Machine-learning estimates for possibly hypothetical materials.

Calculations on Br4F2Rb2Ti (space group C2/m) with ML-r2SCAN + SOC yield a conduction band spin-splitting energy of 0.0 meV. With ML-r2SCAN + SOC, we obtain for C13H12FNS4 (space group C2/m) a conduction band spin-splitting energy of 0.0 meV. With ML-r2SCAN + SOC, we obtain for C20H19CdAs2O (space group P1) a conduction band spin-splitting energy of 0.1 meV. Calculations on Cd3Cs2O4 (space group Ibam) with ML-r2SCAN + SOC yield a conduction band spin-splitting energy of 0.0 meV.